Estimates, from a fitted model

For each compound: ML-estimated bulk modulus [GPa]; ML-estimated formation enthalpy per atom [eV/atom]; ML-estimated θ_D [K]; ML-estimated hardness [GPa]; ML-estimated temperature of fusion [K]
Mg4Co6O12S 132 -1.97 517 7.2 1700
Fe8NbHf3 183 -0.24 390 11.1 2000
Li0.036Na0.084CoO2 89 -1.14 425 8.7 1200
Ti0.83V0.17 105 0.01 334 2.45 1600
CsNa2Si12B3O30 67 -3.00 562 8.6 1300
SrMoSeS2 61 -1.40 269 2.85 1400
Sm1.97Bi0.03Ir2O7 199 -2.28 396 11.8 1900
Sn4Rb15 (space group I-43d, cubic) 8.7 -0.20 108 0.51 700